Rough figures, taken from calculations and perturbed at random

approximate HSE06 gives the La_Hf-H_i complex in HfZrO4 [Pc] (an ordered alloy) (remark: the host may rearrange around La_Hf–H_i(+2); the host may rearrange around La_Hf(+2)) an equilibrium binding energy at the host's own trapped hole's level of -0.39 eV. approximate HSE06 predicts that the N_O-V_O pair, q = +1 in θ-Al2O3 has a migration barrier (along [0 1 0]) of 2.66 eV. approximate HSE06 gives Zr on the Al sublattice immediately neighbouring the Ca-on-Al substitution in wurtzite AlN [P63mc] a +1/0 level below the conduction band minimum of 4.58 eV. approximate HSE06 predicts that the Sn-on-Ga substitution directly beside the Ti-on-Ga substitution in beta-Ga2O3 [C2/m] has a +2/+1 charge-state transition energy above the VBM of 3.14 eV. approximate HSE06 predicts that Cu on the Ga site beside substitutional As on the Ga sublattice in zinc-blende GaAs has a E(0/-1) − E_VBM of 0.61 eV. approximate HSE06 gives the O vacancy with a vacant Ge site as its nearest neighbour in rutile GeO2 [P42/mnm] (remark: v_Ge–v_O can rearrange into a lower defect; v_Ge can rearrange into a lower defect) a fixed-charge binding energy for v_Ge(-3) + v_O(+2) → v_Ge–v_O(-1) of 3.53 eV. approximate HSE06 predicts that a Ba atom occupying a Hf site paired with Sc at a Hf site in monoclinic HfO2 has a binding energy at E_F = mid-gap of -0.32 eV. approximate HSE06 gives a complex of oxygen replacing a nitrogen atom and a nitrogen atom at an interstitial site in wurtzite GaN a binding energy of the 0 complex of 1.68 eV.